Values estimated by a neural network

Calculations on Vac_Se in CsLuCdSe3 in Cmcm, no. 63 with ML-HSE (remark: further charges may be stable) yield a charge-state transition level (0/-1) referenced to the VBM of 2.74 eV.
Calculations on K on Zn's site in KZnVO4 in P21/c with ML-DD-RSH-CAM (remark: further charges may be stable) yield a charge-state transition level (0/-1) referenced to the VBM of 2.68 eV.
Calculations on Zr_Y in Y2ZnS4 in Pnma, no. 62 with ML-r2SCAN with HSE06 band edges (remark: further charges may be stable) yield a charge-state transition level (0/-1) referenced to the VBM of 3.23 eV.
Calculations on La_O in ZnB2O4 in R-3, no. 148 with ML-HSE (remark: further charges may be stable) yield a charge-state transition level (0/-1) referenced to the VBM of 5.13 eV.
With ML-r2SCAN with HSE06 band edges, we obtain for Sn_As in ordered Ga0.25Al0.75As in P-43m, no. 215 (remark: further charges may be stable) a charge-state transition level (0/-1) referenced to the VBM of 0.68 eV.
Calculations on Sb_Te in MgCd3InSbTe7 in R3m, no. 160 with ML-HSE (remark: further charges may be stable) yield a charge-state transition level (0/-1) referenced to the VBM of 0.07 eV.
With ML-HSE, we obtain for Ge_S in Sr2Ge2S5 in P2_1/c, no. 14 (remark: further charges may be stable) a charge-state transition level (0/-1) referenced to the VBM of 1.91 eV.
Calculations on Br_S in As2S3 in P-1, no. 2 with ML-HSE (remark: further charges may be stable) yield a charge-state transition level (0/-1) referenced to the VBM of 1.69 eV.
With ML-r2SCAN with HSE06 band edges, we obtain for Mg_Tb in TbErAg2Se4 in Cmm2, no. 35 (remark: further charges may be stable; 4f levels left out) a charge-state transition level (0/-1) referenced to the VBM of 0.01 eV.
With ML-r2SCAN with HSE06 band edges, we obtain for In_Sn in TiSn2O4 in P4_2/mbc, no. 135 (remark: further charges may be stable) a charge-state transition level (0/-1) referenced to the VBM of 0.86 eV.
With ML-DD-RSH-CAM, we obtain for Vac_S in Ag2ZnSnSe3S in Cm, no. 8 (remark: further charges may be stable) a charge-state transition level (0/-1) referenced to the VBM of 1.08 eV.
Calculations on Vac_W in Li2WS4 in I-42m, no. 121 with ML-r2SCAN+rVV10 with HSE06 band edges (remark: further charges may be stable) yield a charge-state transition level (0/-1) referenced to the VBM of 2.53 eV.
Calculations on P_S in Rb2SrZn2S4 in C2/m, no. 12 with ML-r2SCAN with HSE06 band edges (remark: further charges may be stable) yield a charge-state transition level (0/-1) referenced to the VBM of 1.25 eV.
With ML-DD-RSH-CAM, we obtain for Na_Ba in BaZn2(AsO4)2 in P2_1/c, no. 14 (remark: further charges may be stable) a charge-state transition level (0/-1) referenced to the VBM of 2.70 eV.
With ML-HSE, we obtain for Cl on O's site in CaMg3(CO3)4 in R32 (remark: further charges may be stable) a charge-state transition level (0/-1) referenced to the VBM of 4.64 eV.
Calculations on Cl_S in NaInS2 in I-42d, no. 122 with ML-r2SCAN with HSE06 band edges (remark: further charges may be stable) yield a charge-state transition level (0/-1) referenced to the VBM of 2.55 eV.
Calculations on interstitial N in Dy3NTe3 in P21/c with ML-DD-RSH-CAM (remark: further charges may be stable; 4f levels left out) yield a charge-state transition level (0/-1) referenced to the VBM of 0.66 eV.
Calculations on interstitial P in K3InP2 in Ibam with ML-r2SCAN with HSE06 band edges (remark: further charges may be stable) yield a charge-state transition level (0/-1) referenced to the VBM of 1.00 eV.
With ML-r2SCAN with HSE06 band edges, we obtain for Pt_Pb in PbO in Fm-3m, no. 225 (remark: further charges may be stable) a charge-state transition level (0/-1) referenced to the VBM of 1.09 eV.
With ML-HSE, we obtain for Vac_N in NH4CN7 in P2_1, no. 4 (remark: further charges may be stable) a charge-state transition level (0/-1) referenced to the VBM of 3.79 eV.
With ML-r2SCAN with HSE06 band edges, we obtain for Nb on Ti's site in TiAs2O7 in C2/c (remark: further charges may be stable) a charge-state transition level (0/-1) referenced to the VBM of 4.06 eV.
With ML-r2SCAN+rVV10 with HSE06 band edges, we obtain for S_Cu in TlCuZn10S12 in P3, no. 143 (remark: further charges may be stable) a charge-state transition level (0/-1) referenced to the VBM of 1.00 eV.
Calculations on Nb on Si's site in SiSe2 in P21/c with ML-HSE (remark: further charges may be stable) yield a charge-state transition level (0/-1) referenced to the VBM of 2.21 eV.
With ML-r2SCAN with HSE06 band edges, we obtain for Hg_S in Hg3BeS4 in I-42m, no. 121 (remark: further charges may be stable) a charge-state transition level (0/-1) referenced to the VBM of 1.58 eV.
Calculations on Ba on Cl's site in K6BaCl8 in Fm-3m with ML-HSE (remark: further charges may be stable) yield a charge-state transition level (0/-1) referenced to the VBM of 6.15 eV.
With ML-HSE, we obtain for C on As's site in GaAl2As3 in Cc (remark: further charges may be stable) a charge-state transition level (0/-1) referenced to the VBM of 0.04 eV.
With ML-DD-RSH-CAM, we obtain for interstitial H in Sr3WO6 in R-3 (remark: further charges may be stable) a charge-state transition level (0/-1) referenced to the VBM of 5.52 eV.
Calculations on O_i in TiO2 in P3_221, no. 154 with ML-HSE (remark: further charges may be stable) yield a charge-state transition level (0/-1) referenced to the VBM of 3.16 eV.
With ML-r2SCAN+rVV10 with HSE06 band edges, we obtain for interstitial O in CaBi2O4 in C2/m (remark: further charges may be stable) a charge-state transition level (0/-1) referenced to the VBM of 1.44 eV.
With ML-r2SCAN+rVV10 with HSE06 band edges, we obtain for Se_H in KTl(SeH)2 in I4/m, no. 87 (remark: further charges may be stable) a charge-state transition level (0/-1) referenced to the VBM of 1.09 eV.
Calculations on Sn on Si's site in SiYO4 in Cmmm with ML-r2SCAN with HSE06 band edges (remark: further charges may be stable) yield a charge-state transition level (0/-1) referenced to the VBM of 2.89 eV.
With ML-r2SCAN with HSE06 band edges, we obtain for Vac_Ti in Nd2MnTiO6 in P2_1/c, no. 14 (remark: further charges may be stable; 4f levels left out) a charge-state transition level (0/-1) referenced to the VBM of 0.75 eV.